Surrogate-model predictions

crystal, symmetry, system, method, remark, result
ZnTe, F-43m, "migration of interstitial arsenic, zinc-blende, charge -1", ML-r2SCAN, -, migration barrier 0.67 eV
silicon, -, interstitial Au atom with charge -1, estimated r2SCAN, -, migration energy 0.57 eV
alpha-BeO, -, nearest-neighbor pair of Li substituting for Be and a Ba atom occupying a Be site, ML-estimated HSE06, -, binding energy (positive if they attract) (Fermi level at the conduction band's bottom) -0.51 eV
Si2N2O, Cmc21, single Sn atom replacing Si adjacent to N substituting for O, ML-estimated HSE06, -, complex binding energy for total charge +2 0.79 eV
BN, F-43m, interstitial Cl and one P atom in place of a host B atom side by side, surrogate HSE06, shallow levels aren't counted, depth of the +2/+1 level below the CBM 3.68 eV
bixbyite In2O3, -, Ge at an In site beside a Ca atom occupying an In site, ML-predicted HSE06, -, binding energy (positive if they attract) (Ca_In(0) + Ge_In(+1) → Ca_In–Ge_In(+1)) 0.4 eV
monoclinic Ga2O3, -, Si_Ga-Ni_i pair, surrogate HSE06, shallow levels aren't counted, E(+2/+1) − E_VBM 2.83 eV
C, Fd-3m, Na_i interstitial beside O at a C site, estimated HSE06, -, pair binding energy (O_C(-1) + Na_i(+1) → O_C–Na_i(0)) 3.3 eV
ZnS, -, "I interstitial in charge state +1, zinc-blende", ML-estimated r2SCAN, -, migration enthalpy 0.64 eV
"crystalline InGaZnO4, with Ga and Zn ordered in rows", -, Fe on In's site next to Mg on Zn's site, ML-predicted HSE06, -, binding energy of the complex formed via Fe_In(+1) + Mg_Zn(0) → Fe_In–Mg_Zn(+1) 0.04 eV
monoclinic HfO2, -, Hf_i defect next to an extra H atom between lattice sites, surrogate HSE06, -, defect-pair binding energy for H_i(+1) + Hf_i(+2) → H_i–Hf_i(+3) 0.97 eV
germanium, -, substitutional Sn on the Ge site paired with one W atom in place of a host Ge atom at nearest-neighbour distance, ML-predicted HSE06, -, fixed-charge binding energy for Sn_Ge(0) + W_Ge(0) → Sn_Ge–W_Ge(0) 0.04 eV